Surrogate-model predictions for materials that may not exist (not first-principles results):

PtPdSn3Ag2ZnLu2 [Cmmm] was studied in ML-r²SCAN, where its width of the photon-energy range with hyperbolic dispersion equals 0.000 eV.
Within ML-r²SCAN, SrAu5In intermetallic [I-4m2] is found to have a width of the photon-energy range with hyperbolic dispersion of 0.000 eV.
Within ML-r²SCAN, MgZn2Ga8 intermetallic [C2/m] is found to have a width of the photon-energy range with hyperbolic dispersion of 0.000 eV.
Within ML-r²SCAN, IrAu2Sn4 [C2/m] is found to have a width of the photon-energy range with hyperbolic dispersion of 0.000 eV.
Within ML-r²SCAN, SrZn2Mn intermetallic [P63/mmc] is found to have a width of the photon-energy range with hyperbolic dispersion of 0.000 eV.
Ti4RhZn intermetallic [P4/mmm] was studied in ML-r²SCAN, where its width of the photon-energy range with hyperbolic dispersion equals 0.000 eV.
CuHfRu2 intermetallic [P4/mmm] was studied in ML-r²SCAN, where its width of the photon-energy range with hyperbolic dispersion equals 0.000 eV.
Within ML-r²SCAN, Gd2Au intermetallic [Pnma] is found to have a width of the photon-energy range with hyperbolic dispersion of 0.000 eV.
Within ML-r²SCAN, copper gallium silicide (Cu2Ga2Si) [P-3m1] is found to have a width of the photon-energy range with hyperbolic dispersion of 0.000 eV.
Ca2RuPt3Sn4 intermetallic [P-4m2] was studied in ML-r²SCAN, where its width of the photon-energy range with hyperbolic dispersion equals 0.000 eV.
BaCa4Al3Cu3Pd [C2/c] was studied in ML-r²SCAN, where its width of the photon-energy range with hyperbolic dispersion equals 0.000 eV.
Within ML-r²SCAN, La2AuTa [P4/nmm] is found to have a width of the photon-energy range with hyperbolic dispersion of 0.000 eV.
Ta4Ni2IrAu intermetallic [I4mm] was studied in ML-r²SCAN, where its width of the photon-energy range with hyperbolic dispersion equals 0.000 eV.
hafnium palladium antimonide (Hf4Pd3Sb8) [I-42m] was studied in ML-r2SCAN+rVV10, where its width of the photon-energy range with hyperbolic dispersion equals 0.000 eV.
Within ML-r²SCAN, ScNb4Ni5Sn5 intermetallic [R3m] is found to have a width of the photon-energy range with hyperbolic dispersion of 0.000 eV.
SrCaAgGa intermetallic [Amm2] was studied in ML-r²SCAN, where its width of the photon-energy range with hyperbolic dispersion equals 0.000 eV.
Sr2Ca12ZnRh4 intermetallic [P312] was studied in ML-r²SCAN, where its width of the photon-energy range with hyperbolic dispersion equals 0.000 eV.
Within ML-r²SCAN, Zr3NSe3 [P21/m] is found to have a width of the photon-energy range with hyperbolic dispersion of 0.378 eV.
Within ML-r²SCAN, HfTa4Fe [C2/m] is found to have a width of the photon-energy range with hyperbolic dispersion of 0.000 eV.
Nb2CuNi intermetallic [P4/mmm] was studied in ML-r²SCAN, where its width of the photon-energy range with hyperbolic dispersion equals 0.000 eV.
Within ML-r²SCAN, SrNi6In6 intermetallic [Immm] is found to have a width of the photon-energy range with hyperbolic dispersion of 0.000 eV.
Within ML-r²SCAN, LaMg2 intermetallic [Imma] is found to have a width of the photon-energy range with hyperbolic dispersion of 0.000 eV.
Within ML-r²SCAN, zirconium tantalum boride (Zr3Ta2B6) [Cmmm] is found to have a width of the photon-energy range with hyperbolic dispersion of 0.000 eV.
nickel zinc tin boride (Ni5Zn2SnB2) [P4/mbm] was studied in ML-r²SCAN, where its width of the photon-energy range with hyperbolic dispersion equals 0.000 eV.
Ag2MgPd [P4/mmm] was studied in ML-r²SCAN, where its width of the photon-energy range with hyperbolic dispersion equals 0.000 eV.
Within ML-r²SCAN, In18Hg14Ir7 intermetallic [R-3m] is found to have a width of the photon-energy range with hyperbolic dispersion of 0.000 eV.
Within ML-r²SCAN, Al2Ag7Sn2 intermetallic [C2/m] is found to have a width of the photon-energy range with hyperbolic dispersion of 0.000 eV.
copper tin arsenide (CuSnAs2) [Pmn21] was studied in ML-r²SCAN, where its width of the photon-energy range with hyperbolic dispersion equals 0.000 eV.
Within ML-r²SCAN, LaTi2Pd2 intermetallic [I4/mmm] is found to have a width of the photon-energy range with hyperbolic dispersion of 0.000 eV.
Cu3Pd4Al [Pmmm] was studied in ML-r²SCAN, where its width of the photon-energy range with hyperbolic dispersion equals 0.000 eV.
TaCu5Pt6 intermetallic [P-3m1] was studied in ML-r²SCAN, where its width of the photon-energy range with hyperbolic dispersion equals 0.000 eV.
Within ML-r²SCAN, AuZn2Sr8 intermetallic [P-3m1] is found to have a width of the photon-energy range with hyperbolic dispersion of 0.000 eV.